Surrogate-model predictions

1. GaAs (F-43m), vacancy-mediated S_As (V_As partner) in the -1 charge state, zinc-blende: estimated r2SCAN migration energy 2.49 eV